Predictions of a model fitted to DFT for materials that may not exist (not simulated directly).

## B3As2P (R32), P on B's site
ML-DFT-HSE06 results
remark: further charges may be stable
transition level above valence band (0/-1): 1.7 eV